Task: estimate the ML-r2SCAN result for Tl2CuVTe4 (Fddd).
Answer: ε_elec from r2SCAN 12.5

Task: estimate the ML-r2SCAN result for a neutral indium monovacancy (V_In) in InZrS2 (R3m, #160) (In-rich growth conditions).
Answer: E_f 0.28 eV